Q: What does ML-r2SCAN+rVV10 with HSE06 band edges give for a Pd (111)/BN (110) (zinc blende structure) stack?
A: The n-type Schottky barrier height is 3.16 eV.

Task: estimate the ML-r2SCAN+rVV10 with HSE06 band edges result for a CuAu (101)/Si3N4 (10−10) (β-silicon nitride structure) stack.
Answer: n-type Schottky barrier height 3.92 eV

Q: What does ML-r2SCAN+rVV10 with HSE06 band edges give for Cu(001) on Sr-ended SrZrO3(101) (orthorhombic perovskite structure)?
A: The n-type Schottky barrier height is 1.77 eV.

Task: estimate the ML-r2SCAN+rVV10 with HSE06 band edges result for a TiN (001)/MgWO4 (010) (wolframite type) stack.
Answer: n-type Schottky barrier height 0.25 eV

Q: What does ML-r2SCAN+rVV10 with HSE06 band edges give for Co(0001) on BaO-ended BaTiO3(001) (cubic perovskite structure)?
A: The n-type Schottky barrier height is 1.38 eV.

Task: estimate the ML-r2SCAN+rVV10 with HSE06 band edges result for Cu3Au(111) on LiF(110) (rock salt structure).
Answer: n-type Schottky barrier height 6.16 eV

Task: estimate the ML-r2SCAN+rVV10 with HSE06 band edges result for Au(111) on YTaO4(010) (M′-fergusonite structure).
Answer: n-type Schottky barrier height 1.93 eV

Task: estimate the ML-r2SCAN+rVV10 with HSE06 band edges result for a Cr (110)/CaCO3 (10−14) (calcite type) stack.
Answer: n-type Schottky barrier height 2.88 eV